According to ML-DFT-r2SCAN, zirconium in gold at 550 K has a free energy of solute segregation to grain boundaries of -0.21 eV.
At the ML-PBEsol with spin–orbit coupling level, ThRhSn [P-62m] shows a ρ(300 K) of 49 μΩ-cm.
According to ML-HSE06 with spin–orbit coupling, Si0.09375Ge0.90625/Al0.6875Ga0.3125As0.5625P0.4375 on GaAs(110) (remark: this method failed a lab check) has a band offset CBM(Al0.6875Ga0.3125As0.5625P0.4375) − CBM(Si0.09375Ge0.90625) of 0.09 eV.
According to ML-r²SCAN+rVV10, Fr2NaEuBr6 [Fm-3m] has an effective hole mass of 2.47 mₑ.
At the ML-r²SCAN+rVV10 with HSE06 band edges level, LaMg3(111) on a tellurium trioxide (0001) substrate (remark: this method failed a lab check) shows a Schottky barrier Φn of -0.35 eV.
At the ML-DFT-r2SCAN level, amorphous tantalum-aluminum (85 at.% Ta and 15 at.% Al) (remark: a learned potential made the glass; the modulus is about 15% above a fully relaxed glass's) shows a Young's modulus E of 150 GPa.
At the ML model of a dielectric-dependent hybrid with spin–orbit coupling level, the Ba0.5Ca0.5Hf0.25Ti0.75O3/potassium niobate heterojunction (substrate: Ba0.5Sr0.5Sn0.5Hf0.5O3(001)) (remark: this method failed a lab check) shows a band offset CBM(KNbO3) − CBM(Ba0.5Ca0.5Hf0.25Ti0.75O3) of -0.59 eV.
At the ML-DFT-r2SCAN level, La9Bi15Pt8 [P-1] shows a bulk modulus K of 71 GPa.